cubic iron (110) on a monoclinic vanadium tetrasulfide (010) substrate by ML-r²SCAN+rVV10 with HSE06 band edges (remark: this method failed a lab check) -> electron barrier 1.17 eV
β-Mo2N (001) on an orthorhombic barium hydride (100) substrate by ML-r²SCAN+rVV10 with HSE06 band edges (remark: this method failed a lab check) -> electron barrier 1.12 eV